formula & space group & functional & total (electronic + ionic) dielectric constant \\
\hline
monoclinic Sr₄As₃PSe₁₂ & Cc & ML-r²SCAN and r²SCAN+rVV10 & 12 \\
orthorhombic PdNb₂HfSr₆O₁₃ & Pmm2 & ML-r2SCAN meta-GGA & 29 \\
cubic GaRhTiMg & F-43m & ML-r2SCAN meta-GGA & 39 \\
tetragonal PtFeTa₂Sb₂ & I-42d & ML-r2SCAN meta-GGA & 31 \\
triclinic V₂SnCuO₇ & P1 & ML-r²SCAN+U and HSE06 & 17 \\
Ni5Cr(PO4)6 & R3 & ML-r²SCAN+U and HSE06 & 12 \\
Sr3(AsO4)2 & R-3m & ML-HSE06 hybrid DFT & 21 \\
Fr2Gd2ZnCdS6 & Cmcm & ML-r²SCAN and r²SCAN+rVV10 & 11 \\
tetragonal VCa₂Ge₂O₈ & P4bm & ML-r²SCAN+U and HSE06 & 11 \\
RbSmO2 & R-3m & ML-r²SCAN and r²SCAN+rVV10 & 15 \\
monoclinic PuY₂Rb₂S₆ & C2/m & ML-r²SCAN+rVV10 & 11 \\
tetragonal AlAgSiSe₄ & I-4 & ML-r²SCAN and r²SCAN+rVV10 & 8 \\
monoclinic CoAs₂O₆ & C2/m & ML-r²SCAN+U and HSE06 & 10 \\
triclinic BiGa₈Sb₆As₃ & P-1 & ML-r2SCAN meta-GGA & 18 \\
monoclinic TiSi₅O₁₂ & C2 & ML-r2SCAN meta-GGA & 4.6 \\
triclinic GaTl₂Zr₂LiSi₆Cl₆ & P-1 & ML-r²SCAN and r²SCAN+rVV10 & 17 \\
monoclinic TaPaNd₂O₈ & C2/c & ML-r2SCAN meta-GGA & 22 \\
tetragonal HoOCl & P4/nmm & ML-r2SCAN meta-GGA & 15 \\
monoclinic HfY₂O₅ & C2/c & ML-r2SCAN meta-GGA & 20 \\
rhombohedral Cr₅O₁₂ & R-3 & ML-r²SCAN+U and HSE06 & 7 \\
triclinic WRb₂O₄ & P-1 & ML-r²SCANh & 6.0 \\
In3Al8BiP12 & P1 & ML-r2SCAN meta-GGA & 13 \\
monoclinic Ni₂TeWO₈ & P2₁ & ML-r²SCAN+U and HSE06 & 11 \\
La2ReO5 & I4/m & ML-HSE06 hybrid DFT & 20 \\